Approximate values from a learned model for known or invented materials (not first-principles results)

[ML-r2SCAN] V2Pd4Sc (space group C2/m): bulk modulus = 148 GPa
[ML-r2SCAN] Ca3Be2P2H4 (space group P2_1/m): electron effective mass = 0.64 electron masses